Predictions of a model fitted to DFT (not calculations).

crystal & space group & case & functional & result \\
\hline
Y2Mn7SiGe5 & P4/mmm & - & ML-DFT (r2SCAN) & bulk modulus B 85 GPa \\
Ba4Mg2Zn2SbAs3F4 & Cmm2 & (010) surface & ML-DFT (r2SCAN) & specific surface energy 0.59 J/m2 \\